A fitted model's guesses for possibly hypothetical materials (not first-principles results).

formula  method  remark  electron barrier [eV]
a-Si₀.₇Al₀.₃O₁.₈₅ in contact with 4H-SiC  ML-r2SCAN with hybrid band edges  a learned potential made the glass; this method failed a lab check  2.37
amorphous Nb0.7Hf0.3O2.01N0.22 on GaN  ML-r2SCAN with hybrid band edges  a learned potential made the glass; this method failed a lab check  0.67
a-Si₀.₉Tm₀.₁O₂.₀₅ in contact with 4H-SiC  ML-r2SCAN with hybrid band edges  a learned potential made the glass; this method failed a lab check; 4f levels left out  2.68
amorphous Si0.9As0.1O2.05 on GaN  ML-r2SCAN with hybrid band edges  a learned potential made the glass; this method failed a lab check  3.50
a-TaO₁.₈₂N₀.₄₅ in contact with GaN  ML-r2SCAN with hybrid band edges  a learned potential made the glass; this method failed a lab check  0.81
amorphous Si0.6Al0.4O1.8 on monolayer WS2  ML-r2SCAN with hybrid band edges  a learned potential made the glass; this method failed a lab check  2.34
a-Si₀.₈Ta₀.₂Te₁.₈N₀.₂ in contact with GaN  ML-r2SCAN with hybrid band edges  a learned potential made the glass; this method failed a lab check  1.05
amorphous Zr0.7Lu0.3O1.59N0.18 on GaN  ML-r2SCAN with hybrid band edges  a learned potential made the glass; this method failed a lab check  1.19
a-Pr₀.₇Hf₀.₃O₁.₆₅ in contact with 3C-SiC  ML-r2SCAN with hybrid band edges  a learned potential made the glass; this method failed a lab check; 4f levels left out  2.81
amorphous Ga0.8Ba0.2O1.4 on Ge  ML-r2SCAN with hybrid band edges  a learned potential made the glass; this method failed a lab check  0.96
a-La₀.₇Ca₀.₃O₁.₃₅ in contact with GaN  ML-r2SCAN with hybrid band edges  a learned potential made the glass; this method failed a lab check  1.54
a-Ga₀.₇B₀.₃O₁.₅ in contact with GaN  ML-r2SCAN with hybrid band edges  a learned potential made the glass; this method failed a lab check  1.27
a-Zr₀.₆Al₀.₄O₁.₅₄N₀.₁₇ in contact with Si  ML-r2SCAN with hybrid band edges  a learned potential made the glass; this method failed a lab check  1.10
amorphous In2O3 on Si  ML-r2SCAN with hybrid band edges  a learned potential made the glass; this method failed a lab check  -1.58
a-La₂Ba₂O₅ in contact with 4H-SiC  ML-r2SCAN with hybrid band edges  a learned potential made the glass; this method failed a lab check  -0.32
a-Al₀.₈Zr₀.₂O₁.₆ in contact with 1L MoSe₂  ML-r2SCAN with hybrid band edges  a learned potential made the glass; this method failed a lab check  1.84
a-Zr₀.₇Ti₀.₃O₂ in contact with 1L WS₂  ML-r2SCAN with hybrid band edges  a learned potential made the glass; this method failed a lab check  0.87
a-B₀.₆Al₀.₄O₁.₅ in contact with Si  ML-r2SCAN with hybrid band edges  a learned potential made the glass; this method failed a lab check  2.64
a-Sn₀.₇Ti₀.₃O₂ in contact with GaN  ML-r2SCAN with hybrid band edges  a learned potential made the glass; this method failed a lab check  -0.33
a-Er₀.₆Ga₀.₄O₁.₅ in contact with 1L WS₂  ML-r2SCAN with hybrid band edges  a learned potential made the glass; this method failed a lab check; 4f levels left out  1.95
a-Ta₀.₇B₀.₃O₂.₂ in contact with Si  ML-r2SCAN with hybrid band edges  a learned potential made the glass; this method failed a lab check  0.72
a-Zr₀.₈Sr₀.₂O₁.₁N₀.₄₇ in contact with GaAs  ML-r2SCAN with hybrid band edges  a learned potential made the glass; this method failed a lab check  1.25
a-Ho₀.₇B₀.₃O₁.₅ in contact with 4H-SiC  ML-r2SCAN with hybrid band edges  a learned potential made the glass; this method failed a lab check; 4f levels left out  0.74
a-As₀.₇Y₀.₃O₂.₂ in contact with SiGe  ML-r2SCAN with hybrid band edges  a learned potential made the glass; this method failed a lab check  1.37
a-Hf₀.₇B₀.₃O₁.₈₅ in contact with 4H-SiC  ML-r2SCAN with hybrid band edges  a learned potential made the glass; this method failed a lab check  1.25
a-Ta₀.₈Sn₀.₂O₂.₄ in contact with 4H-SiC  ML-r2SCAN with hybrid band edges  a learned potential made the glass; this method failed a lab check  0.23
a-Nb₀.₈Mg₀.₂O₁.₆N₀.₄ in contact with Ge  ML-r2SCAN with hybrid band edges  a learned potential made the glass; this method failed a lab check  0.96
amorphous Nb0.9La0.1O2.4 on monolayer MoS2  ML-r2SCAN with hybrid band edges  a learned potential made the glass; this method failed a lab check  0.60
a-Hf₀.₆Zr₀.₄O₂ in contact with Si  ML-r2SCAN with hybrid band edges  a learned potential made the glass; this method failed a lab check  1.31
a-La₀.₆As₀.₄O₁.₉ in contact with GaN  ML-r2SCAN with hybrid band edges  a learned potential made the glass; this method failed a lab check  1.93
a-Tb₀.₆La₀.₄O₁.₅ in contact with GaN  ML-r2SCAN with hybrid band edges  a learned potential made the glass; this method failed a lab check; 4f levels left out  1.49
a-Nb₀.₉Ge₀.₁O₂.₄₅ in contact with 1L MoS₂  ML-r2SCAN with hybrid band edges  a learned potential made the glass; this method failed a lab check  0.40